# Values estimated by a neural network for known or invented materials

compound & symmetry & system & functional & remark & result \\
\hline
AlxGa1−xAs (x = 0.0625)/In0.4375Al0.5Ga0.0625As heterojunction, strained to GaAs (001) & - & - & ML-HSE06 + SOC & this method failed a lab check & VBM of Al0.0625Ga0.9375As relative to In0.4375Al0.5Ga0.0625As 0.09 eV \\
GaN(000-1) covered by Mo3Si & - & - & ML-r²SCAN with HSE06 band edges & this method failed a lab check & Φ_Bn 0.58 eV \\
Sc2Cu2Sn (001) & Cmmm, #65 & - & ML-r²SCAN & - & workfunction 3.87 eV \\
Zn2TiO4 & R-3, #148 & - & ML-HSE06 & - & predicted E_gap 4.99 eV \\
Ag(111)–Ta3N5(011) interface & - & - & ML-r²SCAN+rVV10 with HSE06 band edges & - & Φ_Bn 0.03 eV \\
Pu2NF5 & Imm2, #44 & - & ML-r²SCAN+U & - & predicted E_gap 1.18 eV \\
bilayer ZrTeS & - & - & ML-r²SCAN+rVV10 & this method failed a lab check & separation work 0.283 J m⁻² \\
Cu2HgGeSeS3 & Cm, #8 & Ca atom occupying a Cu lattice site (Ca_{Cu}), in the growth limit that most favours this defect & ML-r²SCAN with HSE06 band edges & further charges may be stable & formation energy ΔE_f with the Fermi level at the center of the bandgap 1.26 eV \\
Na2Os2S7 & Imma, #74 & - & ML-r²SCAN & - & formation energy per atom -0.54 eV atom⁻¹ \\
BaRuIn & C2/m, #12 & - & ML-r²SCAN & - & predicted E_gap 0.00 eV \\
ordered HgSe0.25Te0.75 & Pmn2_1, #31 & - & ML-r²SCAN & - & predicted E_gap 0.00 eV \\
Sc5Au2Sb (001) & I4/mcm, #140 & - & ML-r²SCAN & - & E_surf 1.05 J m⁻² \\